Compound; Space group; Method; Remark; Result
Cd(0001) contact to 1L SnS; -; ML-r2SCAN+rVV10 with HSE06 band edges; this method failed a lab check; electron Schottky barrier 0.7 eV
Cu3Li2KAs2; R-3m, #166; ML-r2SCAN+rVV10; -; average lattice thermal conductivity κ_L at 300 K without isotope scattering (Boltzmann transport equation, r2SCAN) 2.3 W/m-K
junction between GaAsSb (68.75% Sb) and InAlAs (6.25% In), pseudomorphic on In0.125Ga0.875As(001); -; ML-HSE06 with spin–orbit coupling; this method failed a lab check; valence-band offset (GaAs0.3125Sb0.6875 minus In0.0625Al0.9375As) 1.4 eV
amorphous GeTeSe (atomic ratio Ge:Te:Se = 26:64:10); -; ML-r2SCAN+rVV10; a learned potential made the glass; mass density ρ_m 5.3 g/cc
ordered MgCaTe0.5Se1.5; C2, #5; ML-r2SCAN+rVV10; -; shear modulus 13 GPa
Ni3Si on InAlAs2(001); -; ML-r²SCAN; -; interfacial energy 1.3 J/m^2
Y3BO3N2; P-6m2, #187; ML-r²SCAN; -; optical dielectric constant calculated with r2SCAN 4.3
junction between AlGaP (25% Al) and InAlP (12.5% In), pseudomorphic on GaAs(110); -; ML-HSE06 with spin–orbit coupling; this method failed a lab check; conduction-band offset (In0.125Al0.875P minus Al0.25Ga0.75P) -0.2 eV
amorphous In–Zr–O (37.2 at.% In, 2.4 at.% Zr and 60.5 at.% O); -; ML-r2SCAN with HSE06's shift; "a learned potential made the glass; this method failed a lab check"; predicted band gap energy by the Tauc method 2.2 eV
W(110) contact to 1L PtTe2; -; ML-r2SCAN+rVV10 with HSE06 band edges; this method failed a lab check; electron Schottky barrier 1.1 eV
interface between Rh(111) and NiSi2(111); -; ML-r2SCAN+rVV10; this method failed a lab check; W_sep 4.3 J/m^2
amorphous Zr–Ti–Mg–Hf–O (23.1 at.% Zr, 4.8 at.% Ti, 3.4 at.% Mg, 3.1 at.% Hf and 65.5 at.% O); -; ML-r2SCAN+rVV10; a learned potential made the glass; modulus of elasticity in tension 138 GPa